Surrogate-model predictions

scandium oxysulfide (0001) deposited on NbBO<sub>4</sub> (100) by estimated r2SCAN+rVV10 => work of separation 1.23 J/m²
I4/mcm TiSb2(101) on Fm-3m Al(100) by estimated r2SCAN+rVV10 => work of separation 1.69 J/m²
distrontium silicide (001) deposited on bismuth dioxide (100) by estimated r2SCAN+rVV10 => work of separation 2.84 J/m²
iron platinum (100) deposited on yttrium orthoferrite (100) by estimated r2SCAN+rVV10 (remark: this method failed a lab check: work of separation) => work of separation 2.35 J/m²
platinum (100) deposited on Co<sub>2</sub>MnSi (211) by estimated r2SCAN+rVV10 => work of separation 4.63 J/m²
film of nickel (111) on B-type pentoxide-type niobium pentoxide (111) by estimated r2SCAN+rVV10 (remark: this method failed a lab check: a work of adhesion's change between two substrates) => work of separation 1.26 J/m²
I4/mcm Ta2Si(112) on Im-3m Li(110) by estimated r2SCAN+rVV10 => work of separation 2.16 J/m²
Fd-3m LuIr2(100) on P21/m Zn3Mo2O9(001) by estimated r2SCAN+rVV10 (remark: this method failed a lab check: work of separation) => work of separation 2.1 J/m²
indium monotelluride (111) deposited on technetium (10-10) by estimated r2SCAN+rVV10 => work of separation 2.21 J/m²
thorium mononitride (111) deposited on RbDyO<sub>2</sub> (10-14) by estimated r2SCAN+rVV10 (remark: this method failed a lab check: work of separation) => work of separation 1.63 J/m²
PtTe (0001) deposited on nickel arsenide (10-10) by estimated r2SCAN+rVV10 => work of separation 0.7 J/m²
niobium diantimonide (10-1) deposited on germanium selenide (100) by estimated r2SCAN+rVV10 (remark: this method failed a lab check: work of separation) => work of separation 0.47 J/m²